Machine-learning estimates, not calculations

Compound  Functional  Remark  Work of separation per unit area [J/m^2]
tetragonal CuAu(001) grown on TiSi<sub>2</sub>(010) (Cmcm)  ML-estimated r2SCAN+rVV10  -  3.6
hexagonal Ti<sub>3</sub>Al(10-10) grown on cubic Ac(111)  ML-estimated r2SCAN+rVV10  -  2.4
tetragonal Gd<sub>2</sub>BiO<sub>2</sub>(001) grown on tetragonal Bi<sub>2</sub>O<sub>2</sub>Se(112)  ML-estimated r2SCAN+rVV10  this method failed a lab check: work of separation  2.4
trigonal CaMg<sub>2</sub>Sb<sub>2</sub>(0001) grown on cubic ZrO<sub>2</sub>(111)  ML-estimated r2SCAN+rVV10  -  0.8
TaN(11-20) (P-62m) grown on tetragonal TiAl(001)  ML-estimated r2SCAN+rVV10  -  5.6
tetragonal Ta<sub>4</sub>N<sub>5</sub>(001) grown on orthorhombic RuSb<sub>2</sub>(010)  ML-estimated r2SCAN+rVV10  this method failed a lab check: work of separation  1.4
Cmcm TaB(010) on P6/mmm LaCu2(0001)  ML-estimated r2SCAN+rVV10  -  4.1
cubic PrPt<sub>2</sub>(111) grown on trigonal SrMg<sub>2</sub>Bi<sub>2</sub>(0001)  ML-estimated r2SCAN+rVV10  this method failed a lab check: work of separation  1.9